Estimates for ideal, clean interfaces

Within ML-estimated r2SCAN+rVV10, a TiSi (110)/InF3 (10-14) junction (remark: this method failed a lab check: work of separation) is found to have an interfacial work of separation of 1.95 J m-2.

Within ML-estimated r2SCAN+rVV10, an AlInP2 (112) [zincblende (110)]/NaLuS2 (10-14) junction is found to have an interfacial work of separation of 0.71 J m-2.

AgMg(110) on TaC(110) (rock salt structure) was studied in ML-estimated r2SCAN+rVV10 (remark: this method has passed no lab check, and failed one on pairs that react), where its interfacial work of separation equals 2.82 J m-2.

Within ML-estimated r2SCAN+rVV10, I4/mmm TiH2(101) on I41md NbP(001) is found to have an interfacial work of separation of 3.2 J m-2.

an Ir (110)/Hf2N2S (01-11) junction was studied in ML-estimated r2SCAN+rVV10 (remark: this method failed a lab check: work of separation), where its interfacial work of separation equals 2.62 J m-2.

a Sn (100)/SnTe (100) junction was studied in ML-estimated r2SCAN+rVV10 (remark: this method failed a lab check: work of separation), where its interfacial work of separation equals 0.64 J m-2.

Within ML-estimated r2SCAN+rVV10, Pm-3n Mo3Ga(110) on Pm-3m SrTiO3(110) (remark: this method failed a lab check: work of separation) is found to have an interfacial work of separation of 2 J m-2.

I4/mcm Ni2B(110) on Pnma PtSi(100) was studied in ML-estimated r2SCAN+rVV10, where its interfacial work of separation equals 4.43 J m-2.

a Mn2Au (001)/PbTe (100) junction was studied in ML-estimated r2SCAN+rVV10 (remark: this method failed a lab check: work of separation), where its interfacial work of separation equals 1.74 J m-2.

Within ML-estimated r2SCAN+rVV10, an InTe (100)/ScGe (010) junction is found to have an interfacial work of separation of 1.15 J m-2.

Within ML-estimated r2SCAN+rVV10, an InGaAs2 (001) [zincblende (100)]/CuGaO2 (01-12) junction is found to have an interfacial work of separation of 0.83 J m-2.

a TiAl (001)/CaF2 (110) junction was studied in ML-estimated r2SCAN+rVV10 (remark: this method failed a lab check: work of separation), where its interfacial work of separation equals 0.84 J m-2.